Estimated by a model fitted to DFT

With ML-estimated HSE06, we obtain for Ti on Si's site next to interstitial Li in 4H-SiC (P63mc) (remark: shallow levels aren't counted) a (+/0) thermodynamic transition level above the valence band edge of 2.36 eV.
With ML-estimated HSE06, we obtain for Ti replacing Hf next to Ta replacing Hf (TiHf–TaHf) in polar orthorhombic hafnium dioxide (Pca2_1) (remark: shallow levels aren't counted) a (-/2-) thermodynamic transition level above the valence band edge of 5.21 eV.